Machine-learning estimates, not calculations

ML-predicted HSE run on monoclinic ZrO2 [P21/c], Nb on Zr's site next to interstitial Zr finished: association energy for EF = Ev + Eg/2 (positive = bound) = -0.38 eV
ML-estimated HSE run on sphalerite (ZnS), Ni_i-Hf_Zn complex finished: association energy for n-type limit, EF = Ec (positive = bound) = 0.41 eV